Estimates, from a fitted model

For each compound: ML-estimated band gap [electronvolts]; ML-estimated thermal conductivity κ [W/(m K)]; ML-estimated T_m [K]; ML-estimated modulus of compression [GPa]
Zn3Hg2S4Se is 1.67, 1.0, 1338, 66
CuAl0.95Co0.05Br4 is 4.09, 0.8, 590, 16.5
BaGeN2 is 3.27, 5.9, 1734, 102
RbGa2AgS4 is 2.71, 0.9, 1106, 36.2
TlPS2 [P2_1/c] is 2.42, 1.1, 690, 18.5
Mg2NBr is 3.70, 4.7, 1557, 78
La0.2Bi1.8S3 [R-3m] is 0.94, 0.69, 1166, 44.5
Ba5Gd7.97Dy0.03Zn4O21 is 4.66, 1.7, 2023, 122
SrCu2SnO4 [I-42m] is 1.66, 2.6, 1339, 89
Gd2W4O15 is 4.19, 2.1, 1498, 71
zinc indate (ZnIn2O4) is 3.07, 12, 2098, 168
PdS5VY is 0.98, 2.4, 1253, 47.4
In0.2Ga0.8Sb is 0.54, 8, 893, 54
GePb2Se3 is 0.40, 0.70, 1042, 46.6
CaSiTeO6 is 5.06, 6.4, 1695, 121
Ga4C3 is 1.57, 10, 1389, 141
Na0.67In0.96Sn1.33O4 is 3.46, 4.5, 1711, 147
Mg0.55Ni0.45O [Fm-3m] is 3.99, 17, 2466, 168
CaCr(GeO3)2 [C2/c] is 2.99, 4.6, 1801, 123
KLi2.85Ag0.15PbO4 is 2.38, 2.1, 1150, 62
Sm2Ti2Cu2Se2O7 is 1.31, 1.7, 1574, 106
Cs2NaScBr6 is 4.31, 0.62, 985, 17.3
Al10B12Ba8S41 is 3.84, 1.4, 1291, 33.3
Eu5Lu4ClO12 is 2.86, 3.6, 2190, 130
KNb3(BiO3)4 is 3.04, 1.2, 1430, 84
Eu0.02SYb0.98 is 1.11, 3.3, 2348, 70
strontium gallium sulfide (SrGa2S4) [Pnma] is 3.88, 2.0, 1380, 41.5
Al0.46In0.54N is 2.68, 24, 2027, 165
Rb0.99Cs0.01LaSe2 is 3.20, 1.9, 1595, 34.3
KTl2TeS6 is 1.96, 0.59, 687, 20.0
Ag8BeS5 is 1.33, 0.32, 1135, 60
Si(MoO4)2 is 3.39, 4.5, 1019, 39.5